Values estimated by a neural network for known or invented materials

Calculations on AlGeS3 (space group R-3) (carriers: holes) with ML-HSE06 with spin-orbit coupling where it matters, averaged at 300 K, over all directions yield a direction-averaged hole mass from HSE06 of 1.0 mₑ.
With ML-DFT (r2SCAN), we obtain for the (10-10) surface of WNi4P16 (space group P-3m1) a surface energy γ of 0.9 J m⁻².
With ML-r2SCAN+rVV10, we obtain for amorphous Ge6Si4Te65Se25 (remark: a learned potential made the glass) a Young's modulus E of 17 GPa.
Calculations on a Hg0.0625Cd0.9375S0.3125Se0.5Te0.1875/InAsSb (Sb fraction 0.0625) heterostructure (substrate: InAs(001)) with ML-HSE06+SOC (remark: this method failed a lab check) yield a conduction band offset ΔEc (positive if lower in the first layer) of -0.3 eV.
With ML-DFT (r2SCAN), we obtain for Hf3MgAgAu (space group P3m1) a Drude plasma frequency of 3.1 eV.
Calculations on a-Al21La17.4Mg2O59.6 with ML-DFT (r2SCAN) (remark: a learned potential made the glass) yield a form. energy of -3.4 eV/atom.
Calculations on Mo(110) on YF3(111) with ML-r2SCAN+rVV10 with HSE06 band edges yield a φBn of 3.6 eV.
With ML-r2SCAN+rVV10 with HSE06 band edges, we obtain for the TiS3 monolayer/NiSi2(110) interface (remark: this method failed a lab check) a φBn of 0.2 eV.
Calculations on PbSe5Sr4 (space group I4/m) with ML-r2SCAN+rVV10 yield an effective mass (holes) of 0.6 mₑ.
Calculations on the (121) surface of SiGeO4 (space group I41/a) with ML-DFT (r2SCAN) yield a surface energy γ of 1.1 J m⁻².
With ML-DFT (r2SCAN), we obtain for Na4Si2S5 (space group P-1) an effective mass (holes) of 2.3 mₑ.
With ML-r2SCAN+rVV10, we obtain for As4P2Se3Te6 (space group Cmm2) an incompressibility of 22 GPa.
With an ML model of a dielectric-dependent hybrid+SOC, we obtain for a KNbO3/LaAl0.25Sc0.75O3 heterostructure (substrate: NaTaO3(001)) (remark: this method failed a lab check) a conduction band offset ΔEc (positive if lower in the first layer) of 3.5 eV.
Calculations on GaGe2HfLi6Nb (space group I-4) with ML-DFT (r2SCAN) yield a formation energy per atom of -0.3 eV/atom.
Calculations on SbNbO4 (space group P-62m) with ML-hybrid DFT (HSE06) yield a high-frequency dielectric constant of 5.2.
Calculations on ordered Sr0.5Ca0.5Cu (space group P1) with ML-DFT (r2SCAN) yield a Drude plasma frequency of 3.3 eV.
With ML-DFT (r2SCAN), we obtain for amorphous Zr64Hf24Si12 oxide (remark: a learned potential made the glass) a static dielectric constant ε0 of 20.
With ML-DFT (r2SCAN), we obtain for the (100) surface of Pt4Ir7Si6 (space group Im-3m) a vacuum work function of 5.0 eV.
Calculations on Cd5Hg10O45V12 (space group P-1) with ML-DFT (r2SCAN) yield an ε∞ (r2SCAN) of 4.5.
Calculations on S on As's site in Ta4Co5As5 (space group I-4) with ML-r2SCAN with HSE06 band edges (remark: further charges may be stable) yield a donor level (+/0) above Ev of 1.8 eV.
With ML-r2SCAN with HSE06's shift, we obtain for amorphous germanium-arsenic-tellurium (17 at.% Ge, 16 at.% As and 67 at.% Te) (remark: a learned potential made the glass; this method failed a lab check) a predicted optical band gap (Tauc) of 0.6 eV.
With ML-DFT (r2SCAN), we obtain for the (010) surface of SrCa(CO3)2 (space group P21/m) (from the bulk band edges) an IP of 6.4 eV.
With an ML model of a dielectric-dependent hybrid+SOC, we obtain for a NaTaO3/LaGa0.5Sc0.5O3 heterostructure (substrate: Ba0.5Pb0.5SnO3(001)) (remark: this method failed a lab check) a conduction band offset ΔEc (positive if lower in the first layer) of 2.4 eV.
With ML-r2SCAN+rVV10, we obtain for monolayer HfS2 on Pt3Sn(111) an unrelaxed W_sep of 0.8 J m⁻².